Machine-learning estimates, not calculations

- 2H-WS2, Re at a site normally held by W immediately neighbouring the Ni interstitial: ML-HSE06 stabilization energy of the pair in Re_W(0) + Ni_i(0) → Re_W–Ni_i(0) 0.13 eV
- 2H-MoS2 in P63/mmc, Mo_S-Cl_i complex: estimated HSE06 binding energy in the neutral charge state 0.49 eV
- zinc-blende SiGe in F-43m, nearest-neighbor pair of Zn in place of one Ge atom and substitutional Cd on the Ge sublattice, an ordered alloy: surrogate HSE06 energy lowering upon pairing, Cd_Ge(0) + Zn_Ge(-2) → Cd_Ge–Zn_Ge(-2) 0.31 eV
- α-Al2O3, nearest-neighbor pair of a vacancy on the O site and S in place of one O atom: ML-estimated HSE06 binding energy (positive if they attract) (S_O(0) + v_O(+1) → S_O–v_O(+1)) 0.64 eV
- bixbyite Y2O3, Al_Y-Se_O complex: surrogate HSE06 equilibrium binding energy at the conduction band's bottom 1.01 eV
- diamond cubic Si in Fd-3m, nearest-neighbor pair of interstitial beryllium and germanium replacing a silicon atom: ML-predicted HSE06 binding energy (positive if they attract) (Ge_Si(0) + Be_i(+2) → Ge_Si–Be_i(+2)) -0.04 eV
- rock-salt MgO, complex of a single Hf atom replacing Mg and a single Ge atom replacing Mg at nearest-neighbour separation: ML-estimated HSE06 binding energy (positive if they attract) (Ge_Mg(0) + Hf_Mg(0) → Ge_Mg–Hf_Mg(0)) 1.4 eV
- 4H-SiC in P63mc, nearest-neighbour pair of one Mn atom in place of a host Si atom and Sb at a site normally held by Si: estimated HSE06 reaction energy gain for Mn_Si(+1) + Sb_Si(+1) → Mn_Si–Sb_Si(+2) -0.34 eV
- monoclinic ZrO2 in P21/c, 1NN complex of a single Cl interstitial with one In atom in place of a host Zr atom: ML-HSE06 charge-conserving binding energy for In_Zr(0) + Cl_i(+2) → In_Zr–Cl_i(+2) 1.09 eV
- wurtzite AlN in P63mc, complex of calcium replacing an aluminum atom and chlorine at a nitrogen site: ML-predicted HSE06 fixed-charge binding energy for Ca_Al(0) + Cl_N(+2) → Ca_Al–Cl_N(+2) 0.64 eV
- zinc-blende GaAs, substitutional Cl on the As site next to Sn occupying one Ga site: surrogate HSE06 fixed-charge binding energy for Cl_As(0) + Sn_Ga(+1) + 2 e⁻ → Cl_As–Sn_Ga(-1) 0.69 eV
- diamond (C), Cl atom at an interstitial site paired with a N atom at an interstitial site: surrogate HSE06 binding energy (positive if they attract) (between neutral defects) 4.12 eV
- wurtzite GaN, arsenic in place of one nitrogen atom paired with lutetium substituting for gallium: ML-estimated HSE06 binding energy (positive if they attract) (As_N(+1) + Lu_Ga(0) + h⁺ → As_N–Lu_Ga(+2)) -0.04 eV
- quartz-type GeO2, extra, interstitial N atom beside La substituting for Ge: estimated HSE06 binding energy associated with La_Ge(-1) + N_i(0) → La_Ge–N_i(-1) 0.75 eV
- ferroelectric orthorhombic HfO2, C_O-Fe_Hf complex: estimated HSE06 energy lowering upon pairing, C_O(+1) + Fe_Hf(-1) → C_O–Fe_Hf(0) 1.9 eV
- bixbyite In2O3 in Ia-3, Zr-on-In substitution as a nearest neighbour of substitutional S on the O site: estimated HSE06 binding energy associated with S_O(+6) + Zr_In(+1) → S_O–Zr_In(+7) -1.63 eV